Read every value below as a machine-learned estimate of what the stated method would give, not as a calculation or measurement. Some random noise has been added.

Applied to Sn(100) on V-ended cubic perovskite-type SrVO3(001) with S at a dose of 1.2e15 cm^-2 trapped beneath the film (remark: this method has passed no lab check, and failed one on pairs that react), ML-r2SCAN+rVV10 gives the work of separation as 0.8 J/m².
The ML-r2SCAN interfacial work of separation for ReB2(11-20) (rhenium diboride structure) coated with TiN(001), with 1.3e15 atoms/cm² of S at the boundary (remark: not checked against measurements) is 0.2 J/m2.
The value we adopt for the ML-r2SCAN+rVV10 work of separation (relaxed, with the impurity staying on whichever surface gives the lower energy) of the Ag(111)/rock salt-type ZrN(001) stack with 5.7 atoms of S per square nanometre between the layers (remark: this method has passed no lab check, and failed one on pairs that react) is about 1.4 J/m².
Result for the Rh(001)/ZnGa2O4(001) (spinel structure) junction incorporating 0.40 ML of H (remark: this method failed a lab check: a work of adhesion's change between two substrates), ML-r2SCAN+rVV10 level, work of separation (relaxed, with the impurity staying on whichever surface gives the lower energy): 1.42 J/m².
In ML-r2SCAN+rVV10, the impurity-modified work of separation associated with the Au(001)/Al-ended 211 MAX-type Nb2AlC(0001) stack with N impurities at 6.0e14 cm⁻² between the layers (remark: this method has passed no lab check, and failed one on pairs that react) is about 2.6 J/m².
With ML-r2SCAN, the impurity-modified work of separation for the Ga(010)/TaB(111) (CrB structure) interface with Mg at 0.62 monolayer coverage (remark: not checked against measurements) is 2.49 J/m².
Note that the ML-r2SCAN+rVV10 relaxed separation work (lower of the values for leaving the impurity on the film or on the substrate) for the Sn(100)/ε-TaN-type TaN(11-20) boundary decorated with 1.1e15 atoms/cm² of O (remark: this method has passed no lab check, and failed one on pairs that react) is 1.40 J/m2.
With the ML-r2SCAN+rVV10 functional, the separation energy per unit area (after relaxation, impurity kept on the side that minimizes the energy) for Cu(111) on CrB-type VB(101) with 8.9e14 S atoms per square centimetre where the two meet (remark: this method has passed no lab check, and failed one on pairs that react) works out to about 1.2 J/m².
The relaxed work of separation for a film of Pt(001) on O-ended delafossite-type PdCoO2(0001) with 6.1 Al atoms per square nanometre at the interface (remark: not checked against measurements), according to ML-r2SCAN, is 3.4 J/m2.
Here the separation energy per unit area (after relaxation, impurity kept on the side that minimizes the energy) for Ti-ended aluminium diboride-type TiB2(0001) coated with TiN(001), with H at 0.09 monolayer coverage at the boundary (remark: not checked against measurements) is given by ML-r2SCAN as about 2.6 J/m².
Question: For the Ir(111)/ReB2(10-10) (rhenium diboride structure) junction incorporating 1.0e15 atoms/cm² of S (remark: this method has passed no lab check, and failed one on pairs that react), what is the relaxed interfacial work of separation in ML-r2SCAN+rVV10? Answer: 1.82 J/m2.
The ML-r2SCAN+rVV10 number for the interfacial work of separation (both surfaces relaxed, impurity retained by the one that binds it more strongly) of Cu(111)/LiTaO3(10-10) (lithium niobate structure) with 7.1 atoms/nm² of H between film and substrate (remark: this method failed a lab check: a work of adhesion's change between two substrates) is 0.73 J/m².
As for the Sb(0001)/ruthenium diboride-type RuB2(110) interface with a sheet density of 5.3e14 B atoms per cm² (remark: not checked against measurements), the separation energy per unit area (after relaxation, impurity kept on the side that minimizes the energy) with ML-r2SCAN comes out at 0.6 J/m².
At the ML-r2SCAN+rVV10 level, the separation energy per unit area (after relaxation, impurity kept on the side that minimizes the energy) for an interface holding 0.79 ML of F between Au(111) and BaO-ended cubic perovskite-type BaZrO3(001) (remark: this method failed a lab check: a work of adhesion's change between two substrates) is 0.7 J/m².
For the separation energy per unit area (after relaxation, impurity kept on the side that minimizes the energy) for Mo(110) on SiO2(0001) (quartz structure) with Cr at 8.5 atoms per nm² between them (remark: this method failed a lab check: a work of adhesion's change between two substrates), the ML-r2SCAN+rVV10 value is about 0.6 J/m².
ML-r2SCAN+rVV10 predicts the relaxed work of separation for the Cu(111)/FeSi-type RhSi(001) stack with F impurities at 1.1e15 cm⁻² between the layers (remark: this method has passed no lab check, and failed one on pairs that react) to be about 0.68 J/m2.
